- (Ti,Nd)Ox-inserted amorphous SiO2/HfO2 (inserted cations: 75% Ti, 25% Nd): ML-r2SCAN (remark: a learned potential made the glass; this method failed a lab check; the HfO2 is largely crystalline) threshold shift -0.186 V
- indium gallium oxide InGaO3 in R-3, No. 148, Ni atom occupying an In lattice site, growth conditions giving the lowest defect formation energy: ML-r2SCAN with HSE06 band edges (remark: further charges may be stable) formation energy with Fermi level in mid gap 0.79 eV
- CaSiO3 in C2/c, No. 15, Y atom occupying a Ca lattice site: ML-DD-RSH-CAM (remark: further charges may be stable) transition level above valence band (+1/0) 7.89 eV
- CsNaNbOF5 in Pbcn, No. 60: ML-r2SCAN hole mass 23.0 m_e
- intermetallic Sc2In2OsW in P6mm, No. 183: ML-r2SCAN shear modulus 54 GPa
- Y3Ti4Si2 in P-62m: ML-r2SCAN predicted band gap 0.00 eV
- Te in Co at 850 K: ML-r2SCAN free energy of segregation to grain boundaries -0.83 eV
- melt-quenched amorphous B0.52Si0.18Zn0.16Al0.14O1.51: ML-r2SCAN+rVV10 (remark: a learned potential made the glass) density 2.57 g/cm³